- NaCdAs in P-62m, (20-21) surface: ML-r²SCAN E$_{vac}$ − E$_{F}$ 3.5 eV
- amorphous Co40Fe35B25: ML-r²SCAN (remark: a learned potential made the glass) mass density 7.8 g/cm^3
- amorphous As29Se71: ML-r²SCAN+D3 (remark: a learned potential made the glass) predicted band gap E$_{g}$ excluding band-tail states 1.6 eV
- In4 S4 in P2$_{1}$/c, #14, substitutional Ca on the In site: an ML model of the study of a defect (r²SCAN+rVV10, against HSE06's band edges) (remark: further charges may be stable) defect formation enthalpy at mid-gap E$_{F}$ under the growth conditions most favourable to the defect 1.5 eV